Estimated by a model fitted to DFT

Crystal & Method & Separation work [J/m^2] \\
\hline
rhombohedral LiPb(01$\bar{1}$2) grown on cubic TaIr$_3$(111) & ML-estimated r2SCAN+rVV10 & 2.52 \\
P63/mmc Hf2S(10-10) on Fd-3m NdMg2(111) & ML-estimated r2SCAN+rVV10 & 1.9 \\